# Machine-learning estimates for real and hypothetical materials (not first-principles results)

Formula  Symmetry  Theory  Remark  Result
Ca₂CSClO₆  Pmc2₁  ML-DFT-r2SCAN  -  minimum lattice thermal conductivity 1.16 W/(m K)
PdGa₅ on AlGaN₂(0001)  -  ML-r²SCAN with HSE06 band edges  this method failed a lab check  p-type Schottky barrier 2.40 eV